Estimates for ideal, clean interfaces

[estimated r2SCAN+rVV10] NbB(010) deposited on CaCN2(01-12) (remark: this method failed a lab check: work of separation): separation work = 1.18 J/m²
[estimated r2SCAN+rVV10] I4/mcm Ni2B(101) on Cmcm ScGe(001): separation work = 3.19 J/m²
[estimated r2SCAN+rVV10] Ta2Si(211) deposited on CdTe(110) (remark: this method failed a lab check: work of separation): separation work = 1.43 J/m²
[estimated r2SCAN+rVV10] AgScSe2(10-12) deposited on Mg3Sb2(0001): separation work = 1.02 J/m²